Source of all values: a machine-learned model estimating the named method's output, not calculations or measurements. Some random noise has been added.

With exchange and correlation described by ML-predicted r²SCAN, the interface segregation energy for a single gallium atom replacing Ge at the interface of Rh on Ge (110) (remark: an idealized interface) is -0.44 eV.
Going by ML-predicted r²SCAN, the bulk-to-interface transfer energy (dopant energy at the best interface site minus that in the semiconductor) for a single chromium interstitial at the plane of contact between PdIn and SiGe (001) (remark: an idealized interface) should be about -1.00 eV.
Our ML-predicted r²SCAN estimate of the segregation energy per atom (most stable interface position minus a position inside the semiconductor) for the vanadium interstitial at the NbGe$_{2}$ (CrSi2 type)/Si (111) interface (remark: an idealized interface) is -2.9 eV.
Method: ML-predicted r²SCAN; property: segregation energy per atom (most stable interface position minus a position inside the semiconductor); structure: an interface between Ca$_{5}$Ge$_{3}$ and Ge (001) containing the iron interstitial (remark: an idealized interface); value: -1.2 eV.
